Calculated results with some random noise added

Calculations on a nearest-neighbor pair of an O_i interstitial and Al on the Si site in beta-Si3N4 with approximate HSE06 yield a E(+1/0) − E_VBM of 0.07 eV.
Calculations on a complex of La on the Hf site and Y replacing a Hf atom in polar orthorhombic HfO2 with approximate HSE06 yield a charge transition level (0/-2) below the conduction band minimum of 4.97 eV.
Calculations on interstitial H beside Mg at a B site in cubic BN with approximate HSE06 yield an energy of the 0/-2 transition above the valence band top of 4.69 eV.
Calculations on nitrogen in place of one oxygen atom beside germanium substituting for aluminum in α-Al2O3 with approximate HSE06 yield a reaction energy gain for Ge_Al(-1) + N_O(-1) → Ge_Al–N_O(-2) of -0.01 eV.
Calculations on Ge on the Si sublattice next to the O-on-C substitution in 4H-SiC with approximate HSE06 yield an energy lowering upon pairing, Ge_Si(0) + O_C(+1) → Ge_Si–O_C(+1) of 0.3 eV.
Calculations on Y on the Hf sublattice and the La_Zr substitutional defect on neighbouring sites in HfZrO4 (Pc) (an ordered alloy) with approximate HSE06 (remark: the host may rearrange around La_Zr–Y_Hf(+2); the host may rearrange around La_Zr(+1); the host may rearrange around Y_Hf(+1)) yield a reaction energy gain for La_Zr(+1) + Y_Hf(+1) → La_Zr–Y_Hf(+2) of 1.31 eV.
With approximate HSE06, we obtain for the C_O-F_O complex in β-Ga2O3 a +1/-1 level, VBM-referenced of 2.72 eV.
Calculations on Al on Si's site next to S on Si's site in Si-I with approximate HSE06 yield a transition level above valence band (+1/0) of 1.13 eV.
Calculations on C at a N site beside C in place of one N atom in wurtzite AlN with approximate HSE06 (remark: C_N–C_N(+4) may not be converged; C_N–C_N(+3) may not be converged) yield a E(+4/+3) − E_VBM of 0.83 eV.
With approximate HSE06, we obtain for a nearest-neighbor pair of F on the O site and a F_O substitution in sinoite (Si2N2O) a binding energy (positive if they attract) (F_O(-1) + F_O(+1) → F_O–F_O(0)) of 1.11 eV.
Calculations on the 1NN complex of F occupying one O site with the V_O defect in wurtzite ZnO with approximate HSE06 yield a binding energy of the neutral pair of 0.06 eV.
Calculations on the Sc_Zr substitutional defect paired with the O vacancy at nearest-neighbour distance in baddeleyite (ZrO2) with approximate HSE06 yield a complex binding energy, Sc_Zr(0) + v_O(+2) → Sc_Zr–v_O(+2) of 0.93 eV.
With approximate HSE06, we obtain for La on Hf's site next to Y on Hf's site in HfSiO4 (I41/amd) a charge-conserving binding energy for La_Hf(-1) + Y_Hf(-1) → La_Hf–Y_Hf(-2) of -0.37 eV.
With approximate r2SCAN, we obtain for interstitial Pd atoms carrying total charge +2 in GaN (P63mc) (wurtzite, unpaired electrons: 2) (remark: If the spin changes on the way, to 0 unpaired electrons, the barrier in r2SCAN could be as low as 0.41 eV; If the spin changes on the way, to 0 unpaired electrons, the barrier in HSE06 could be as low as 0.44 eV) a diffusion barrier (within the (0 0 1) plane) of 0.6 eV.
With approximate HSE06, we obtain for the N_C-C_i complex in diamond a binding energy (positive if they attract) (Fermi level at the conduction band's bottom) of 4.97 eV.
Calculations on a nearest-neighbor pair of silicon on the lanthanum site and germanium replacing a lanthanum atom in hexagonal La2O3 with approximate HSE06 yield a ε(+2/0) above the valence band maximum of 2.86 eV.
Calculations on Al on Si's site next to interstitial F in α-quartz SiO2 (P3221) with approximate HSE06 (remark: Al_Si–F_i can rearrange into a lower defect; F_i can rearrange into a lower defect) yield a fixed-charge binding energy for Al_Si(-1) + F_i(-1) → Al_Si–F_i(-2) of -1.21 eV.
Calculations on interstitially diffusing Ga in the +3 charge state in bixbyite In2O3 with approximate r2SCAN yield a migration barrier (in all three dimensions) of 1.46 eV.